Every entry in this file is a machine-learned estimate of what the listed functional would return, not a calculated or measured result. Some random noise has been added.

Q: What is the ML-r2SCAN interface segregation energy (lowest-energy interface site minus semiconductor bulk site) for a single Ru interstitial sitting between the NbAu2 film and the Si(111) surface (remark: an idealized interface)? A: -1.3 eV.
Density functional theory with ML-r2SCAN puts the bulk-to-interface segregation energy for one Pd atom in an interstitial position in the interfacial region of CoSi2/Si(110) (remark: an idealized interface) at -1.5 eV.
According to ML-r2SCAN, the interfacial segregation energy (energy at the preferred interface site, taking the semiconductor interior as zero) for the Ga_Ge substitutional defect at the plane of contact between Pt (fcc) and Ge(110) (remark: an idealized interface) equals about -1.2 eV.
The short answer is that the ML-r2SCAN interfacial dopant segregation energy for an interface between Mo3P and Si(111) containing one Zn atom in an interstitial position (remark: an idealized interface) is -1.76 eV.
Next is a single S atom replacing Ge at the Ta5Si3 (relaxed from COD 1528331)/Ge(001) interface (remark: an idealized interface), where ML-r2SCAN puts the interfacial segregation energy at -3.0 eV.
We report the ML-r2SCAN segregation energy for interstitial Li in the interfacial region of Ni2Ge/Si(110) (remark: an idealized interface) as -1.1 eV.
With ML-r2SCAN, the interface segregation energy (referenced to the dopant inside the semiconductor, negative if the best interface site attracts it) for Zn substituting for Ge in the interfacial region of Sb (arsenic type)/Ge(110) (remark: an idealized interface) is -0.7 eV.
The short answer is that the ML-r2SCAN segregation energy for an interface between Y5Ge3 and Si(111) containing Fe at an interstitial site (remark: an idealized interface) is about -2.13 eV.
